Calculated results with some random noise added

HfZrO4 (Pc), nearest-neighbour pair of substitutional Al on the Hf site and a single Mg atom replacing Hf, an ordered alloy by approximate HSE06 (remark: the host may rearrange around Al_Hf–Mg_Hf(+1); a lower state of Al_Hf–Mg_Hf(+1) may be missing; the host may rearrange around Al_Hf–Mg_Hf(0)) → +1/0 level, VBM-referenced 0.52 eV
wurtzite AlN, Al vacancy by approximate HSE06 (remark: v_Al can rearrange into a lower defect) → transition level above valence band (-1/-2) 2.26 eV
α-Al2O3, Ca on Al's site next to Ga on Al's site by approximate HSE06 → transition level above valence band (0/-1) 1.66 eV
beta-Si3N4 (P63/m), interstitial O paired with interstitial O by approximate HSE06 (remark: O_i–O_i can rearrange into a lower defect) → transition level above valence band (-1/-2) 2.39 eV
C (Fd-3m), one S atom in place of a host C atom as a nearest neighbour of Si occupying one C site by approximate HSE06 → ε(+1/0) − E_V 3.47 eV
monoclinic HfO2 (P21/c), Ba_Hf substitutional defect immediately neighbouring Y occupying one Hf site by approximate HSE06 (remark: the host may rearrange around Ba_Hf–Y_Hf(+2); Ba_Hf–Y_Hf(0) has rearranged away from the named sites; the host may rearrange around Ba_Hf–Y_Hf(0)) → +2/0 level, VBM-referenced 0.56 eV
Si-I, nearest-neighbour configuration of Sb on the Si sublattice and substitutional C on the Si site by approximate HSE06 → 0/-1 ionization level above the VBM 0.91 eV
wurtzite ZnO, Cu_Zn-V_Zn pair by approximate HSE06 → +1/0 charge-state transition energy above the VBM 0.08 eV
HfSiO4 (I41/amd), H interstitial next to P at a site normally held by Si by approximate HSE06 → 0/-2 charge-state transition energy above the VBM 5.82 eV
monoclinic ZrO2 (P21/c), single C atom replacing O in the first coordination shell of a single Sr atom replacing Zr by approximate HSE06 → ε(+2/0) − E_V 3.28 eV
SiGe, ordered as zinc blende (the real alloy is random), vacancy of Ge next to interstitial H by approximate HSE06 (remark: v_Ge–H_i(-2) can rearrange into a lower defect; v_Ge–H_i(-3) can rearrange into a lower defect; at or just beyond a band edge in HSE06) → -2/-3 level relative to the VBM 1.14 eV
c-BAs, H interstitial with one As atom in place of a host B atom as its nearest neighbour by approximate HSE06 → 0/-1 charge-state transition energy above the VBM 1.77 eV
rutile TiO2, 1NN complex of Mg occupying one Ti site with a single H interstitial by approximate HSE06 (remark: sensitive to the host's soft mode; the host may rearrange around Mg_Ti–H_i(+1)) → position of the +1/-1 level above the VBM 0.66 eV
β-Ga2O3 (C2/m), Fe_Ga-Zn_Ga pair by approximate HSE06 → 0/-1 thermodynamic level (from VBM) 1.25 eV
cubic BN, Si at a site normally held by B in the first coordination shell of an empty B lattice site by approximate HSE06 → transition level above valence band (+1/0) 0.82 eV
4H-SiC, Mg_Si-V_Si pair by approximate HSE06 (remark: Mg_Si–v_Si(0) can rearrange into a lower defect; Mg_Si–v_Si(-1) can rearrange into a lower defect; the host may rearrange around Mg_Si–v_Si(-1); Mg_Si–v_Si can rearrange into a lower defect) → transition level above valence band (0/-1) 1.76 eV
bixbyite In2O3, one C atom in place of a host O atom next to one C atom in place of a host O atom by approximate HSE06 (remark: a level of C_O–C_O may be missing) → location of ε(+4/+2) above the valence band edge 1.37 eV